Estimated by a model fitted to DFT

{"formula": "tetragonal PaAs₂(001) on a trigonal Co₂AlSi₂(011̄1) substrate", "xc": "ML-predicted r²SCAN+rVV10", "ideal work of separation [J/m^2]": 1.9}